Surrogate-model predictions for materials that may not exist (not calculations)

## amorphous Co-Ta-B (18 at.% Ta and 10 at.% B, balance Co)
ML-DFT-r2SCAN results
remark: a learned potential made the glass
formation energy: 0.02 eV/atom

## amorphous Si38Al2O22.2N37.8
ML-r²SCAN+rVV10 results
remark: a learned potential made the glass
formation energy: -1.68 eV/atom

## amorphous Si56Ti29Hf15
ML-DFT-r2SCAN results
remark: a learned potential made the glass
formation energy: -0.43 eV/atom

## amorphous Co-Ge (18 at.% Ge, balance Co)
ML-DFT-r2SCAN results
remark: a learned potential made the glass
formation energy: 0.06 eV/atom

## amorphous Mo-B-Si (34 at.% B and 10 at.% Si, balance Mo)
ML-DFT-r2SCAN results
remark: a learned potential made the glass
formation energy: -0.11 eV/atom

## amorphous Si89H11 at 2.313 g/cm³
ML-r²SCAN+rVV10 results
remark: a learned potential made the glass
formation energy: 0.26 eV/atom

## amorphous Co4Cu
ML-DFT-r2SCAN results
remark: a learned potential made the glass
formation energy: 0.16 eV/atom

## amorphous S-Ge-Se (34 at.% Ge and 30 at.% Se, balance S)
ML-r²SCAN+rVV10 results
remark: a learned potential made the glass
formation energy: -0.23 eV/atom

## amorphous Hf41Zr37Sc11La11 oxide
ML-r²SCAN+rVV10 results
remark: a learned potential made the glass
formation energy: -3.73 eV/atom

## amorphous Ge0.314C0.686:H (14 at.% H, ρ = 2.070 g/cm³)
ML-r²SCAN+rVV10 results
remark: a learned potential made the glass
formation energy: 0.44 eV/atom

## amorphous Te46La21Si19Bi14 oxide
ML-r²SCAN+rVV10 results
remark: a learned potential made the glass
formation energy: -2.05 eV/atom

## amorphous Te-Si-Sb (34 at.% Si and 27 at.% Sb, balance Te)
ML-r²SCAN+rVV10 results
remark: a learned potential made the glass
formation energy: 0.08 eV/atom

## amorphous Zr37B46Cu14Nb3
ML-DFT-r2SCAN results
remark: a learned potential made the glass
formation energy: -0.39 eV/atom

## amorphous lanthanum hafnium niobium barium oxide (La0.39Hf0.31Nb0.24Ba0.06O1.865)
ML-r²SCAN+rVV10 results
remark: a learned potential made the glass
formation energy: -3.54 eV/atom

## amorphous indium gallium silicon oxide (In0.35Ga0.33Si0.32O1.66)
ML-r²SCAN+rVV10 results
remark: a learned potential made the glass
formation energy: -2.25 eV/atom

## amorphous La44Cu26Hf19Ti11 oxide
ML-r²SCAN+rVV10 results
remark: a learned potential made the glass
formation energy: -3.24 eV/atom

## amorphous Mg64Sn36 oxide
ML-r²SCAN+rVV10 results
remark: a learned potential made the glass
formation energy: -2.39 eV/atom

## amorphous tin indium silicon oxide (Sn0.54In0.24Si0.22O1.88)
ML-r²SCAN+rVV10 results
remark: a learned potential made the glass
formation energy: -2.00 eV/atom

## amorphous Te-O (43 at.% O, balance Te)
ML-r²SCAN+rVV10 results
remark: a learned potential made the glass
formation energy: -0.45 eV/atom

## amorphous Ge-S-Te-Si (11 at.% S, 11 at.% Te and 4 at.% Si, balance Ge)
ML-r²SCAN+rVV10 results
remark: a learned potential made the glass
formation energy: 0.11 eV/atom

## amorphous Si27.6B6.7Zr5.1O30.3N30.3
ML-r²SCAN+rVV10 results
remark: a learned potential made the glass
formation energy: -1.96 eV/atom

## amorphous aluminum silicon yttrium oxide (Al0.51Si0.32Y0.17O1.66)
ML-r²SCAN+rVV10 results
remark: a learned potential made the glass
formation energy: -3.24 eV/atom

## amorphous Sn36In23Pb21Al20 oxide
ML-r²SCAN+rVV10 results
remark: a learned potential made the glass
formation energy: -2.03 eV/atom

## amorphous Ti22.7La14.1Al2.4O41.9N18.8
ML-r²SCAN+rVV10 results
remark: a learned potential made the glass
formation energy: -2.93 eV/atom